{"compound": "Si0.53125Ge0.46875/In0.9375Al0.0625P on GaAs(001)", "method": "ML-HSE06+SOC", "remark": "this method failed a lab check", "valence band offset E_v(Si₀.₅₃₁₂₅Ge₀.₄₆₈₇₅) − E_v(In₀.₉₃₇₅Al₀.₀₆₂₅P) [eV]": 0.48}
{"compound": "SrSnO3/BaSn0.25Ge0.75O3 on LaScO3(001)", "method": "an ML model of a dielectric-dependent hybrid+SOC", "remark": "this method failed a lab check", "conduction band offset E_c(BaSn₀.₂₅Ge₀.₇₅O₃) − E_c(SrSnO₃) [eV]": -1.95}
{"compound": "MgO₂H₂ (0001) [P3̄m1] covered by yttrium disilicide (101̄1) [P6/mmm]", "method": "ML-r2SCAN+rVV10 with HSE06 band edges", "remark": "this method failed a lab check", "electron Schottky barrier [eV]": 4.08}
{"compound": "LaGa0.75Sc0.25O3/BaZrO3 on BiScO3(001)", "method": "an ML model of a dielectric-dependent hybrid+SOC", "remark": "this method failed a lab check", "valence band offset E_v(LaGa₀.₇₅Sc₀.₂₅O₃) − E_v(BaZrO₃) [eV]": 0.39}
{"compound": "thorium dioxide (110) with a potassium (110) overlayer", "method": "ML-r2SCAN+rVV10", "remark": "this method failed a lab check", "ideal work of separation [J/m2]": 0.59}
{"compound": "Sr₂BiV₃O₁₁", "space_group": "P1̄, no. 2", "system": "Mo replacing vanadium (Mo_V)", "method": "ML-r2SCAN with HSE06 band edges", "remark": "further charges may be stable", "trap level E_t − E_v (+/0) [eV]": 3.03}
{"compound": "AlAs₀.₂₅P₀.₇₅/In₀.₄₃₇₅Ga₀.₅₆₂₅As heterojunction, (001) orientation, at the in-plane lattice constant of GaAs", "method": "ML-HSE06+SOC", "remark": "this method failed a lab check", "valence band offset E_v(AlAs₀.₂₅P₀.₇₅) − E_v(In₀.₄₃₇₅Ga₀.₅₆₂₅As) [eV]": -0.96}
{"compound": "ordered SnSe₀.₅S₀.₅", "space_group": "Pmn2₁, no. 31", "system": "temperature: 300", "method": "ML-r2SCAN+rVV10", "r2SCAN-BTE orientationally averaged lattice thermal conductivity at 300 K in the isotopically pure limit [W/(m·K)]": 1.87}
{"compound": "Al₂RhZn₃(112̄0) slab", "space_group": "R3̄m, no. 166", "method": "ML-r²SCAN", "surface energy γ [J/m2]": 1.33}
{"compound": "La4Mg2In3BiPd14", "space_group": "P4/mmm", "system": "(001) surface", "method": "an ML model of the study of adsorption in HSE06 (starting from r2SCAN's structures)", "oxygen adsorption energy calculated with the HSE06 hybrid functional [eV]": 0.00}
{"compound": "Y₂ZnNiSe₅", "space_group": "Cmc2₁, no. 36", "method": "ML-r2SCAN+rVV10", "hole effective mass [m0]": 0.83}
{"compound": "iron (111) [Im3̄m] on a Zr₃GeO₈ (101) [I4̄2m] substrate", "method": "ML-r2SCAN+rVV10", "remark": "this method failed a lab check", "ideal work of separation [J/m2]": 2.16}